Surrogate-model predictions for possibly hypothetical materials (not first-principles results):

When amorphous SiO2/HfO2 with an oxide layer of 50% Be and 50% Ce is calculated with ML-r²SCAN (remark: a learned potential made the glass; this method failed a lab check; the HfO2 is largely crystalline), the threshold shift is -0.318 V.

We ran ML-r²SCAN on amorphous SiO2/HfO2 with an oxide layer of 50% Ag and 50% U (remark: a learned potential made the glass; this method failed a lab check; the HfO2 is largely crystalline) and found that its threshold shift is -0.497 V.

We ran ML-r²SCAN on a stack with a mixed oxide of indium (50%) and lutetium (50%) between amorphous SiO2 and amorphous HfO2 (remark: a learned potential made the glass; this method failed a lab check; the HfO2 is largely crystalline) and found that its threshold shift is -0.171 V.

When amorphous SiO2/HfO2 with an oxide layer of Zr is calculated with ML-r²SCAN (remark: a learned potential made the glass; this method failed a lab check; the HfO2 is largely crystalline), the threshold shift is -0.091 V.

When amorphous SiO2/HfO2 with an oxide layer of 75% Dy and 25% Gd is calculated with ML-r²SCAN (remark: a learned potential made the glass; this method failed a lab check; the HfO2 is largely crystalline), the threshold shift is -0.401 V.

When amorphous SiO2/HfO2 with an oxide layer of 50% Ga and 50% V is calculated with ML-r²SCAN (remark: a learned potential made the glass; this method failed a lab check; the HfO2 is largely crystalline), the threshold shift is -0.018 V.

We ran ML-r²SCAN on a stack with a mixed oxide of magnesium (50%) and tin (50%) between amorphous SiO2 and amorphous HfO2 at a coverage of 3.6×10¹⁴ cations/cm² (remark: a learned potential made the glass; this method failed a lab check; the HfO2 is largely crystalline) and found that its threshold shift is -0.164 V.

We ran ML-r²SCAN on a stack with a mixed oxide of samarium (75%) and polonium (25%) between amorphous SiO2 and amorphous HfO2 (remark: a learned potential made the glass; this method failed a lab check; the HfO2 is largely crystalline) and found that its threshold shift is -0.734 V.

When a stack with a mixed oxide of gadolinium (50%) and zirconium (50%) between amorphous SiO2 and amorphous HfO2 is calculated with ML-r²SCAN (remark: a learned potential made the glass; this method failed a lab check; the HfO2 is largely crystalline), the threshold shift is -0.257 V.

We ran ML-r²SCAN on amorphous SiO2/HfO2 with an oxide layer of 75% Ba and 25% Sn (remark: a learned potential made the glass; this method failed a lab check; the HfO2 is largely crystalline) and found that its threshold shift is -1.099 V.

We ran ML-r²SCAN on a stack with a mixed oxide of gallium (75%) and europium (25%) between amorphous SiO2 and amorphous HfO2 (remark: a learned potential made the glass; this method failed a lab check; the HfO2 is largely crystalline) and found that its threshold shift is -0.046 V.

When amorphous SiO2/HfO2 with an oxide layer of 75% Be and 25% Sr is calculated with ML-r²SCAN (remark: a learned potential made the glass; this method failed a lab check; the HfO2 is largely crystalline), the threshold shift is -0.315 V.

When a stack with a mixed oxide of niobium (50%) and phosphorus (50%) between amorphous SiO2 and amorphous HfO2 is calculated with ML-r²SCAN (remark: a learned potential made the glass; this method failed a lab check; the HfO2 is largely crystalline), the threshold shift is -0.383 V.

When a stack with a mixed oxide of germanium (50%) and zirconium (50%) between amorphous SiO2 and amorphous HfO2 at a coverage of 10.9×10¹⁴ cations/cm² is calculated with ML-r²SCAN (remark: a learned potential made the glass; this method failed a lab check; the HfO2 is largely crystalline), the threshold shift is -0.083 V.

When a stack with a mixed oxide of phosphorus (75%) and carbon (25%) between amorphous SiO2 and amorphous HfO2 is calculated with ML-r²SCAN (remark: a learned potential made the glass; this method failed a lab check; the HfO2 is largely crystalline), the threshold shift is -0.558 V.

When a stack with a mixed oxide of cerium (50%) and gadolinium (50%) between amorphous SiO2 and amorphous HfO2 at a coverage of 10.9×10¹⁴ cations/cm² is calculated with ML-r²SCAN (remark: a learned potential made the glass; this method failed a lab check; the HfO2 is largely crystalline), the threshold shift is -0.475 V.

When amorphous SiO2/HfO2 with an oxide layer of 50% Ga and 50% Nb is calculated with ML-r²SCAN (remark: a learned potential made the glass; this method failed a lab check; the HfO2 is largely crystalline), the threshold shift is 0.001 V.

When the amorphous SiO2/HfO2 interface modified by a layer of vanadium oxide is calculated with ML-r²SCAN (remark: a learned potential made the glass; this method failed a lab check; the HfO2 is largely crystalline), the threshold shift is -0.233 V.

We ran ML-r²SCAN on a stack with a mixed oxide of lithium (75%) and cesium (25%) between amorphous SiO2 and amorphous HfO2 (remark: a learned potential made the glass; this method failed a lab check; the HfO2 is largely crystalline) and found that its threshold shift is -1.398 V.

We ran ML-r²SCAN on a stack with a mixed oxide of lutetium (50%) and thallium (50%) between amorphous SiO2 and amorphous HfO2 (remark: a learned potential made the glass; this method failed a lab check; the HfO2 is largely crystalline) and found that its threshold shift is -0.742 V.

We ran ML-r²SCAN on amorphous SiO2/HfO2 with an oxide layer of 75% P and 25% Pr (remark: a learned potential made the glass; this method failed a lab check; the HfO2 is largely crystalline) and found that its threshold shift is -0.513 V.

We ran ML-r²SCAN on a stack with a mixed oxide of aluminum (75%) and barium (25%) between amorphous SiO2 and amorphous HfO2 (remark: a learned potential made the glass; this method failed a lab check; the HfO2 is largely crystalline) and found that its threshold shift is -0.402 V.

When an amorphous SiO2–HfO2 dielectric stack whose yttrium oxide interlayer contains 3.6×10¹⁴ cations per square centimetre is calculated with ML-r²SCAN (remark: a learned potential made the glass; this method failed a lab check; the HfO2 is largely crystalline), the threshold shift is -0.389 V.

We ran ML-r²SCAN on amorphous SiO2/HfO2 with an oxide layer of 75% Tb and 25% Ta (remark: a learned potential made the glass; this method failed a lab check; the HfO2 is largely crystalline) and found that its threshold shift is -0.288 V.